InBiO3 (P4/nmm) was studied in ML-r2SCAN+rVV10, where its predicted electronic band gap equals 2.12 eV.